Surrogate-model predictions

Cmcm CaAg(111)/Fm-3m Al(100) stack
functional: ML-r²SCAN+rVV10
W_sep: 1.79 J/m2

Im-3m W(110)/Pm-3n Nb3Sn(110) stack
functional: ML-r²SCAN+rVV10
W_sep: 4.98 J/m2